- Au<sub>4</sub>Ni<sub>2</sub>Ga<sub>3</sub>In<sub>16</sub>Be<sub>4</sub> in Pmmm: ML-r2SCAN K<sub>0</sub> 72 GPa